Estimated by a model fitted to DFT

When a N dopant on a Si site adjacent to an O dopant on a C site in 4H-carborundum is calculated with ML-predicted DFT-HSE06 (remark: shallow levels aren't counted), the (+2/+1) double donor level above the valence band is 0.48 eV.
We ran ML-estimated DFT-HSE06 on Si on Hf's site next to W on Hf's site in HfO2 (Pca21) (remark: shallow levels aren't counted) and found that its (−3/−4) transition level above the valence band is 5.34 eV.
When a Re dopant on a Ga site adjacent to a Ta dopant on a Ga site in wurtzite gallium(III) nitride is calculated with ML-predicted DFT-HSE06 (remark: shallow levels aren't counted), the (+3/+2) triple donor level above the valence band is 1.5 eV.
We ran ML-estimated DFT-HSE06 on migration of the Pd interstitial in rhombohedral Al₂O₃ (aluminium oxide) (R-3c, No. 167) (corundum, q = +1) and found that its migration barrier is 1.82 eV.